Neural-network predictions for possibly hypothetical materials (not calculations):

Calculations on GaNa$_{3}$Te$_{3}$ in P2$_{1}$/c with ML-DD-r2SCANH with spin-orbit coupling yield an offset of the lowest direct gap above the band gap computed with DD-r²SCANH of 0.04 eV.

Calculations on SnCuCs$_{2}$ in Cmcm with ML-DD-r2SCANH with spin-orbit coupling yield an offset of the lowest direct gap above the band gap computed with DD-r²SCANH of 0.08 eV.

Calculations on TiS$_{4}$Se in P2 with ML-DD-r2SCANH with spin-orbit coupling yield an offset of the lowest direct gap above the band gap computed with DD-r²SCANH of 0.04 eV.

With ML-DD-r2SCANH with spin-orbit coupling, we obtain for NaSrTaNbO5N in P4mm an offset of the lowest direct gap above the band gap computed with DD-r²SCANH of 0.76 eV.

With ML-DD-r2SCANH with spin-orbit coupling, we obtain for VPrN$_{3}$ in Pna2$_{1}$ (remark: 4f levels left out) an offset of the lowest direct gap above the band gap computed with DD-r²SCANH of 0.14 eV.

Calculations on AgY$_{5}$Se$_{8}$ in C2/m with ML-DD-r2SCANH with spin-orbit coupling yield an offset of the lowest direct gap above the band gap computed with DD-r²SCANH of 0.15 eV.

With ML-DD-r2SCANH with spin-orbit coupling, we obtain for ZnRb$_{2}$GeSeS$_{3}$ in Cm an offset of the lowest direct gap above the band gap computed with DD-r²SCANH of 0.09 eV.

Calculations on Cs4(CN)Cl3 in Aem2 with ML-DD-r2SCANH with spin-orbit coupling yield an offset of the lowest direct gap above the band gap computed with DD-r²SCANH of 0.04 eV.